Sr4Ca3EuSn4 (space group #229) by ML-r2SCAN (remark: without LO-TO splitting) -> highest zone-center phonon frequency 173 cm⁻¹
Cu2CrF6 (space group #2) by ML-HSE06 -> estimated band gap 0.63 eV
NaCa2F5 (space group Cmcm) by ML-r2SCAN -> mean lattice thermal conductivity with one isotope of each element at 300 K by the Boltzmann equation in r2SCAN 3.5 W/(m K)
junction between β-AlIn0.25Ga0.75O3 and β-Al1.5In0.5O3, strained to β-Al1.25In0.5Ga0.25O3 (001) by an ML model of a dielectric-dependent hybrid with spin–orbit coupling (remark: this method failed a lab check) -> electron barrier from the first layer into the second 0.27 eV
SrAg2SiS4 (space group #23), (101) slab, from the bulk band edges by ML-HSE06 -> ionization potential 3.99 eV
non-crystalline Zr20.1Hf14.5O57.5N7.8 by ML-r2SCAN+rVV10 (remark: a learned potential made the glass) -> Young's modulus 148 GPa
Sr4CaB3C6 (space group #229) by ML-r2SCAN -> formation energy -0.17 eV per atom
CePt4Ga (space group #60) by ML-r2SCAN -> formation energy -0.95 eV per atom
MnAgAu4 (space group #123), neutral point defect Va_Ag, Ag-rich chemical potentials by ML-r2SCAN -> formation energy 0.68 eV
Rb2AgVTe4 (space group #5) by an ML model of an optimally tuned hybrid with spin-orbit coupling -> estimated band gap 1.45 eV
Pt(001)/Si-terminated RuSi(111) stack by ML-r2SCAN+rVV10 (remark: this method failed a lab check) -> work of separation 4.18 J/m²
WNi3 (space group P63/mmc), (10-10) surface by an ML model of the study of adsorption in HSE06+D4 (starting from r2SCAN's structures) -> adsorption energy of H by HSE06+D4 -1.01 eV
Ti2Tl3SnMo3O15F3 (space group #2) by ML-r2SCAN -> hole mass 3.12 m_e
RuNb2Te6 (space group #61), (101) slab by ML-r2SCAN+rVV10 -> work function 4.79 eV
Sr4GeTe2 (space group #9) by ML-r2SCAN+rVV10 -> hole mass 1.05 m_e
BaCa2Pd (space group Cmcm) by ML-r2SCAN -> bulk modulus 20.3 GPa
DyScS3 (space group #62) by ML-HSE06 -> formation energy -2.25 eV per atom
junction between GaAs0.25P0.75 and In0.125Al0.875P, strained to GaP (001) by ML-HSE06 with spin–orbit coupling (remark: this method failed a lab check) -> electron barrier from the first layer into the second -0.55 eV
Ba3La3Au16 (space group P-1) by ML-r2SCAN -> estimated band gap 0.00 eV
non-crystalline La23.8Si15.9O45.8N14.5 by ML-r2SCAN+rVV10 (remark: a learned potential made the glass) -> density 5.22 g/cm³
amorphous W57Al25La18 oxynitride with 44% N by ML-r2SCAN+rVV10 (remark: a learned potential made the glass) -> Young's modulus 103 GPa
BeCoAlGeN4 (space group #82) by ML-r2SCAN -> formation energy -0.66 eV per atom
HgO (space group Pnma), Hg vacancy, in the growth that favours it most by ML-r2SCAN+rVV10 with HSE06 band edges (remark: further charges may be stable) -> formation energy with Fermi level in mid gap 2.72 eV
Au(001)/SrMoO4(112) stack by ML-r2SCAN+rVV10 with HSE06 band edges -> electron barrier 1.73 eV
Li(110)/TiO2-terminated BaTiO3(001) stack by ML-r2SCAN+rVV10 (remark: this method failed a lab check) -> work of separation 2.21 J/m²
Na2BeGeSe4 (space group I-4) by ML-r2SCAN -> mean electron effective mass 0.84 electron masses
EuCr2As2 (space group I4/mmm), (001) surface by ML-r2SCAN -> work function 2.26 eV
Ba5Ta4O15(0001) [P-3m1]/Bi2GeTe4(0001) [R-3m] by ML-r2SCAN+rVV10 with HSE06 band edges -> valence offset (film less substrate) -1.18 eV
SrLa2Al2O7 (space group #139), point defect Sr_La by ML-r2SCAN with HSE06 band edges (remark: further charges may be stable) -> transition level above valence band (0/-1) 0.69 eV
orthorhombic Ru2Ge3, point defect In_Ge, at the chemical potential limit most favorable to the defect by ML-r2SCAN with HSE06 band edges (remark: further charges may be stable) -> formation energy with Fermi level in mid gap 0.35 eV
palladium (space group #225), copper dissolved at low concentration by ML-r2SCAN -> heat of solution from its element -0.19 eV
Rh6As4Be (space group #194), (10-10) slab by ML-r2SCAN -> work function 4.86 eV